Values estimated by a neural network (not first-principles results).

film of amorphous Ba₀.₇Nb₀.₃O₁.₄₅ on 4H-SiC by ML-r2SCAN with hybrid band edges (remark: a learned potential made the glass; this method failed a lab check) -> electron barrier -0.09 eV
amorphous Ti0.9Hf0.1O2 on monolayer WSe2 by ML-r2SCAN with hybrid band edges (remark: a learned potential made the glass; this method failed a lab check) -> electron barrier -0.29 eV